ML estimates for materials that may not exist

P-3m1 Ag2F(10-10) on Cmce Ba2PdF6(100) by ML-r2SCAN+rVV10 with HSE06 band edges (remark: this method failed a lab check) → Φ_Bp 2.56 eV
Fm-3m Co2MnSi(211) on P63mc ZnO(10-10) by ML-r2SCAN+rVV10 with HSE06 band edges (remark: this method failed a lab check) → Φ_Bp 2.46 eV
cubic Co(100) on orthorhombic Bi₂Al₄O₉(001) by ML-r2SCAN+rVV10 with HSE06 band edges (remark: this method failed a lab check) → Φ_Bp 2.33 eV
cubic Al(100) on orthorhombic Sb₂S₃(100) by ML-r2SCAN+rVV10 with HSE06 band edges (remark: this method failed a lab check) → Φ_Bp 1.28 eV
cubic LaMg₂(100) on tetragonal MgF₂(110) by ML-r2SCAN+rVV10 with HSE06 band edges (remark: this method failed a lab check) → Φ_Bp 7.81 eV
cubic TiRu(100) on hexagonal BaAgSb(0001) by ML-r2SCAN+rVV10 with HSE06 band edges (remark: this method failed a lab check) → Φ_Bp -0.13 eV
monoclinic MoTe₂(001) on monoclinic Ba₂TiO₄(101̄) by ML-r2SCAN+rVV10 with HSE06 band edges (remark: this method failed a lab check) → Φ_Bp 1.87 eV
tetragonal Ti₅Si₄(001) on tetragonal InGaSb₂(112) [zincblende (110)] by ML-r2SCAN+rVV10 with HSE06 band edges (remark: this method failed a lab check) → Φ_Bp 0.04 eV